These calculated values have been blurred a little, so none is exact

monoclinic HfO2, C in place of one O atom paired with In on the Hf site
functional: approximate HSE06
remark: the host may rearrange around C_O–In_Hf(+2)
binding energy of the pair in charge state +2: 1.15 eV